Machine-learning estimates, not calculations

formula, space group, system, theory, result
c-diindium trioxide, -, (As(O)–Feᵢ) defect complex, ML-HSE, binding energy (> 0 is attractive) for neutral pair from neutral constituents 1.44 eV
α-quartz silicon(IV) oxide, "P3₂21, #154", (V(O)–Nᵢ) defect complex, ML-predicted HSE, binding energy (> 0 is attractive) for Fermi level at the valence band maximum -1.21 eV
4H-SiC, P63mc, Ga on C's site next to interstitial Si, estimated HSE, binding energy (> 0 is attractive) for Ga(C)⁰ + Siᵢ²⁺ -> (Ga(C)-Siᵢ)²⁺ 1.47 eV
theta-aluminum(III) oxide, -, (Alᵢ–Coᵢ) defect complex, estimated HSE, binding energy (> 0 is attractive) for Alᵢ³⁺ + Coᵢ²⁺ -> (Alᵢ-Coᵢ)⁵⁺ -2.17 eV
beta-trisilicon tetranitride, "P6₃/m, #176", (Al(Si)–Zr(Si)) defect complex, surrogate HSE, binding energy (> 0 is attractive) for Al(Si)¹⁻ + Zr(Si)²⁻ -> (Al(Si)-Zr(Si))³⁻ -0.94 eV
bixbyite scandium sesquioxide, -, (Mo(Sc)–Te(O)) defect complex, estimated HSE, binding energy (> 0 is attractive) for Mo(Sc)⁰ + Te(O)⁰ -> (Mo(Sc)-Te(O))⁰ 1.02 eV
monoclinic InGaZnO₄ (indium gallium zinc oxide), "P2/m, #10", "(N(O)–Si(In)) defect complex, an ordered alloy", ML-estimated HSE, binding energy (> 0 is attractive) for Fermi level at the conduction band minimum 0.61 eV
monoclinic hafnium(IV) oxide, -, (W(Hf)–Feᵢ) defect complex, ML-HSE, binding energy (> 0 is attractive) for W(Hf)²⁺ + Feᵢ³⁺ -> (W(Hf)-Feᵢ)⁵⁺ -1.17 eV
GaN (gallium mononitride), -, (Hf(Ga)–Lu(Ga)) defect complex, ML-estimated HSE, binding energy (> 0 is attractive) for neutral pair from neutral constituents 0.07 eV
InP (indium monophosphide), -, (Ca(In)–Na(In)) defect complex, surrogate HSE, binding energy (> 0 is attractive) for Ca(In)¹⁻ + Na(In)⁰ -> (Ca(In)-Na(In))¹⁻ 0.25 eV
HfZrO4, Pc, "Ga on Zr's site next to interstitial Na, an ordered alloy", ML-HSE, binding energy (> 0 is attractive) for Ga(Zr)⁰ + Naᵢ¹⁺ -> (Ga(Zr)-Naᵢ)¹⁺ 0.45 eV
GaAs (gallium monoarsenide), -, (Si(As)–Fᵢ) defect complex, surrogate HSE, binding energy (> 0 is attractive) for Si(As)¹⁻ + Fᵢ¹⁻ -> (Si(As)-Fᵢ)²⁻ -0.26 eV